Estimated by a model fitted to DFT

Task: estimate the ML-predicted r2SCAN+rVV10 result for Fd-3m LuRh2(111) on P-6m2 WC(10-11).
Answer: ideal work of separation 4.5 J m-2

Q: What does ML-predicted r2SCAN+rVV10 give for Fm-3m CaF2(110) on Fm-3m RbI(110)?
A: The ideal work of separation is 0.3 J m-2.

Task: estimate the ML-predicted r2SCAN+rVV10 result for In (101) on top of Ta3N5 (110) (remark: this method failed its lab check).
Answer: ideal work of separation 0.9 J m-2

Task: estimate the ML-predicted r2SCAN+rVV10 result for Pm-3m SrHg(110) on Fd-3m Si(100) (remark: this method failed a lab check: work of separation).
Answer: ideal work of separation 2.2 J m-2